# Output of a DFT surrogate (not simulated directly)

Task: estimate the ML-DFT (r2SCAN) result for the (101) facet of Ag2HgSiSeS3 (Pc, No. 7).
Answer: adsorption energy of H2O by r2SCAN -0.6 eV

Q: What does ML-RPBE give for the (152) facet of Hf2NbN3 (Cmcm, No. 63)?
A: The adsorption energy of H by RPBE is -0.7 eV.

Q: What does ML-DFT (r2SCAN) give for the (110) facet of CoSn4Bi (C2/c, No. 15)?
A: The adsorption energy of OH by r2SCAN is -0.1 eV.

Task: estimate the ML-DFT (r2SCAN) result for the (10-10) facet of Ca3NiRu2O9 (P63/mmc, No. 194).
Answer: adsorption energy of H by r2SCAN -1.2 eV

Q: What does an ML model of the study of adsorption in HSE06+D4 (starting from r2SCAN's structures) give for the (100) surface of PrYO4 (I41/amd)?
A: The adsorption energy of OH by HSE06+D4 is 1.5 eV.

Q: What does ML-RPBE give for the (100) facet of CeCo2Ga6 (Immm, No. 71)?
A: The adsorption energy of CO by RPBE is -1.5 eV.

Q: What does an ML model of the study of adsorption in HSE06 (starting from r2SCAN's structures) give for the (010) facet of Na2AmCd2Te3P (Pmm2, No. 25)?
A: The adsorption energy of H by HSE06 is 0.2 eV.

Q: What does an ML model of the study of adsorption in HSE06 (starting from r2SCAN's structures) give for the (10-2) facet of RhPt6Ga3 (P21/m, No. 11)?
A: The adsorption energy of H by HSE06 is -0.7 eV.

Q: What does ML-RPBE give for the (001) facet of ScHf4TaO12 (P21212, No. 18)?
A: The adsorption energy of H by RPBE is 0.8 eV.

Q: What does ML-DFT (r2SCAN) give for the (114) facet of BiTi2O5 (P4/mmm, No. 123)?
A: The adsorption energy of H2O by r2SCAN is -0.9 eV.

Task: estimate the ML-RPBE result for the (110) facet of Pt5NIn (P4/mmm, No. 123).
Answer: adsorption energy of CO by RPBE -1.6 eV

Q: What does ML-RPBE give for the (310) facet of Dy4PbTe3 (I4/mmm, No. 139)?
A: The adsorption energy of N by RPBE is -0.1 eV.

Task: estimate the ML-RPBE result for the (112) facet of Au5AlSi (P4/mmm, No. 123).
Answer: adsorption energy of H by RPBE 0.1 eV

Task: estimate the ML-RPBE result for the (11-20) surface of EuCu2Pd3 (P6/mmm).
Answer: adsorption energy of H by RPBE -0.5 eV

Q: What does an ML model of the study of adsorption in HSE06+D4 (starting from r2SCAN's structures) give for the (100) facet of LaGa3O6 (P-1, No. 2)?
A: The adsorption energy of H by HSE06+D4 is 1.2 eV.

Task: estimate the ML-RPBE result for the (010) surface of ZnGa2SnN4 (Pna21).
Answer: adsorption energy of OH by RPBE 0.6 eV